Machine-learning estimates for known or invented materials (not first-principles results)

| crystal | symmetry | theory | modulus of elasticity in shear [GPa] |
|---|---|---|---|
| NiPt₅As | P4/mmm | ML-DFT-r2SCAN | 68 |